# Estimates from a network trained on simulations (not simulated directly)

monoclinic CuAl(001)/rhombohedral Bi2Se3(0001) | ML-r2SCAN+rVV10 with HSE06 band edges (remark: this method failed a lab check) | Φ_Bn: -0.81 eV